Estimated by a model fitted to DFT

Na2Se(110)/CdTe(100) by ML-estimated r2SCAN+rVV10 → W_sep 0.54 J/m^2
MnPt(001)/TaN(11-20) [P-62m] by ML-estimated r2SCAN+rVV10 → W_sep 3.45 J/m^2